Machine-learning estimates

| compound | space group | case | method | result |
|---|---|---|---|---|
| TaAl₂ (101) | I4₁/amd, tetragonal | - | ML-RPBE | adsorption energy of OOH calculated with the RPBE functional 2.5 eV |
| PtAg₅ (100) | F4̄3m, cubic | - | ML-RPBE | adsorption energy of OH calculated with the RPBE functional 0.7 eV |
| Tb3Pt4Ge4 | Immm | (121) surface | ML-r2SCAN meta-GGA | OOH adsorption energy using the regularized-restored SCAN (r²SCAN) functional 2.1 eV |
| TaMnB₂ (111) | Amm2, orthorhombic | - | ML-BEEF-vdW, on RPBE's structures | energy of adsorption Ead of oxygen at the BEEF-vdW level -1.4 eV |
| Mg₂TaN₂ (101̄0) | P6₃/mmc, hexagonal | - | ML-r2SCAN meta-GGA | ΔE_O* (r2SCAN) -2.6 eV |
| Mg₂Co₂Be (101̄0) | P6̄2m, hexagonal | - | ML-r2SCAN meta-GGA | NH₃ adsorption energy using the regularized-restored SCAN (r²SCAN) functional -0.8 eV |
| GaAg₃ (111) | Pm3̄m, cubic | - | an ML model of the study of adsorption in HSE06+D4 (starting from r2SCAN's structures) | OH adsorption energy (HSE06+D4) 0.1 eV |
| Sr3Mg3VSi2GeO16 | C2/c | (021) surface | an ML model of the study of adsorption in HSE06 (starting from r2SCAN's structures) | CO adsorption energy (HSE06) -1.4 eV |
| NbMoC (001) | P4/nmm, tetragonal | - | ML-r2SCAN meta-GGA | OH adsorption energy using the regularized-restored SCAN (r²SCAN) functional -0.6 eV |
| HfCo₄Sn (110) | F4̄3m, cubic | - | ML-RPBE | adsorption energy of CO calculated with the RPBE functional -1.8 eV |
| GdZnB | P63mc | (10-12) surface | ML-RPBE | adsorption energy of OH calculated with the RPBE functional -1.9 eV |
| Pd₃Au₂Bi (113) | P4/mmm, tetragonal | - | ML-RPBE | adsorption energy of OH calculated with the RPBE functional 0.9 eV |
| Eu₂OsH₆ (311) | Fm3̄m, cubic | - | ML-r2SCAN meta-GGA | CO adsorption energy using the regularized-restored SCAN (r²SCAN) functional -1.3 eV |
| BaIr2Al3 | Cmcm | (001) surface | an ML model of the study of adsorption in HSE06+D4 (starting from r2SCAN's structures) | hydrogen adsorption energy E_ads at the HSE06-D4 level -0.8 eV |
| TaNb₂W (001) | P4mm, tetragonal | - | ML-RPBE | ΔE_N (RPBE) -2.5 eV |
| Na₄SrSi₃O₉ (011̄2) | R32, rhombohedral | - | ML-r2SCAN meta-GGA | OH adsorption energy using the regularized-restored SCAN (r²SCAN) functional 0.8 eV |